# Learned estimates of DFT results for known or invented materials (not simulated directly)

With ML-r²SCAN+rVV10, we obtain for C<sub>8</sub>H<sub>9</sub>N<sub>5</sub>O<sub>2</sub>S in P-1, #2 a predicted lowest direct bandgap including spin-orbit interaction of 3.52 eV.
Calculations on Zr<sub>2</sub>Fe<sub>2</sub>O<sub>7</sub> in Cmmm, #65 with ML-DFT-HSE06 yield a predicted lowest direct bandgap including spin-orbit interaction of 3.47 eV.
With ML-DFT-HSE06, we obtain for CaYAgTe<sub>2</sub>Se in Cmcm, #63 a predicted lowest direct bandgap including spin-orbit interaction of 1.62 eV.
With ML-DFT-HSE06, we obtain for Ba<sub>2</sub>HgF<sub>6</sub> in Ama2, #40 a predicted lowest direct bandgap including spin-orbit interaction of 5.01 eV.
Calculations on CdZn<sub>4</sub>Te<sub>4</sub>Po in Imm2, #44 with ML-DFT-HSE06 yield a predicted lowest direct bandgap including spin-orbit interaction of 1.35 eV.
With ML-DFT-HSE06, we obtain for Ba<sub>4</sub>S<sub>3</sub>Se in P2/c, #13 a predicted lowest direct bandgap including spin-orbit interaction of 2.98 eV.
Calculations on C2H3AgN3O4Re in P-1, no. 2 with ML-r²SCAN+rVV10 yield a predicted lowest direct bandgap including spin-orbit interaction of 2.89 eV.
Calculations on CsKTl2Cl8 in I-4 with ML-DFT-HSE06 yield a predicted lowest direct bandgap including spin-orbit interaction of 3.73 eV.
With ML-DFT-r2SCAN, we obtain for Zn<sub>4</sub>Sn<sub>3</sub>GeSb<sub>4</sub>As<sub>4</sub> in P-4, #81 a predicted lowest direct bandgap including spin-orbit interaction of 0.11 eV.
With ML-DFT-HSE06, we obtain for Mn13Ge2I24 in P-3 a predicted lowest direct bandgap including spin-orbit interaction of 2.35 eV.
Calculations on CsRbPa2W2O12 in Ima2 with ML-DFT-r2SCAN yield a predicted lowest direct bandgap including spin-orbit interaction of 2.90 eV.
With ML-GW (G0W0 from r²SCAN), we obtain for ZnGeAsP in I212121 a predicted lowest direct bandgap including spin-orbit interaction of 1.65 eV.
With ML-DFT-HSE06, we obtain for LiSbF6 in Ia-3 a predicted lowest direct bandgap including spin-orbit interaction of 7.73 eV.
With ML-DFT-HSE06, we obtain for Ba2ThSe6 in P42/nmc a predicted lowest direct bandgap including spin-orbit interaction of 1.51 eV.
Calculations on CdRe<sub>2</sub>O<sub>8</sub> (cadmium perrhenate) in P-3, #147 with ML-r²SCAN+rVV10 yield a predicted lowest direct bandgap including spin-orbit interaction of 4.39 eV.
With ML-DFT-HSE06, we obtain for Cs<sub>3</sub>I<sub>2</sub>Br in P-3m1, #164 a predicted lowest direct bandgap including spin-orbit interaction of 4.69 eV.
Calculations on Sr<sub>2</sub>BiGaS<sub>5</sub> in Cmc2<sub>1</sub>, #36 with ML-r²SCAN+rVV10 yield a predicted lowest direct bandgap including spin-orbit interaction of 1.93 eV.
With ML-DFT-HSE06, we obtain for Cs<sub>4</sub>BiSbCl<sub>12</sub> in I4<sub>1</sub>/amd, #141 a predicted lowest direct bandgap including spin-orbit interaction of 1.76 eV.
Calculations on K<sub>4</sub>GeTe<sub>3</sub> in I4/mcm, #140 with ML-r²SCAN+rVV10 yield a predicted lowest direct bandgap including spin-orbit interaction of 1.70 eV.
Calculations on Ge<sub>5</sub>As<sub>2</sub>Te<sub>8</sub> in P-3m1, #164 with ML-DFT-HSE06 yield a predicted lowest direct bandgap including spin-orbit interaction of 0.23 eV.
Calculations on NaAc(NH<sub>2</sub>)<sub>4</sub> in C2/c, #15 with ML-DFT-r2SCAN yield a predicted lowest direct bandgap including spin-orbit interaction of 2.82 eV.
Calculations on MgCd7Ga8P8S8 in P1 with ML-r²SCAN+rVV10 yield a predicted lowest direct bandgap including spin-orbit interaction of 1.70 eV.
Calculations on LiAlTl2F8 in Pc with ML-DFT-r2SCAN yield a predicted lowest direct bandgap including spin-orbit interaction of 3.14 eV.
Calculations on AcBrHF in R3m, #160 with ML-r²SCAN+rVV10 yield a predicted lowest direct bandgap including spin-orbit interaction of 4.92 eV.